# Approximate values from a learned model for possibly hypothetical materials

film of TaN(101̄0) [P6̄2m] on AlGaN₂(100) [Pmc2₁] [wurtzite (11-20)] / ML-r2SCAN+rVV10 (remark: this method failed a lab check) / work of interfacial separation 3.4 J/m2
film of Sc₂S₃(001) [Fddd] on MoTe₂(001) [P2₁/m] / ML-r2SCAN+rVV10 (remark: this method failed a lab check) / work of interfacial separation 0.3 J/m2
film of SrIn₂P₂(0001) [P6₃/mmc] on TlErS₂(0001) [R3̄m] / ML-r2SCAN+rVV10 (remark: this method failed a lab check) / work of interfacial separation 0.5 J/m2
film of Ba₂MgWO₆(110) [Fm3̄m] on SrTiO₃(110) [Pm3̄m] / ML-r2SCAN+rVV10 (remark: this method failed a lab check) / work of interfacial separation 1.6 J/m2
Pm-3m YPt3(100) on Cmcm CaAg(001) / ML-r2SCAN+rVV10 (remark: this method failed a lab check) / work of interfacial separation 3.3 J/m2
film of Zn₂SnO₄(001) [Imma] [spinel (100)] on FeSe₂(001) [Pnnm], coincidence cell 2 / ML-r2SCAN+rVV10 (remark: this method failed a lab check) / work of interfacial separation 1.1 J/m2
film of Pt(100) [Fm3̄m] on MgAu(111) [Pm3̄m] / ML-r2SCAN+rVV10 (remark: this method failed a lab check) / work of interfacial separation 3.5 J/m2
film of TaC(100) [Fm3̄m] on LaSb₅O₁₂(101̄4) [R3̄m] / ML-r2SCAN+rVV10 (remark: this method failed a lab check) / work of interfacial separation 1.6 J/m2